Machine-learning estimates

Compound & Symmetry & Case & Theory & Remark & Result \\
\hline
zinc metaphosphate (ZnP2O6) & C2/c & - & ML-r²SCAN & - & mean linear CTE at 300 K 8.2 ppm/°C \\
CsDyS4 & P4/nbm & N on S's site & ML-r2SCAN+rVV10 with HSE06 band edges & further charges may be stable; 4f levels left out & acceptor ionization energy (0/-) 0.64 eV \\